Calculated results with some random noise added

| Formula | Case | Functional | Remark | Result |
|---|---|---|---|---|
| polar orthorhombic HfO2 | 1NN complex of one H atom in an interstitial position with the O vacancy | approximate HSE06 | the atom fills the vacancy | thermodynamic +1/-1 level above the valence band 5.01 eV |
| baddeleyite (ZrO2) | Sc atom occupying a Zr site paired with Ti replacing a Zr atom | approximate HSE06 | - | transition level above valence band (-1/-2) 3.93 eV |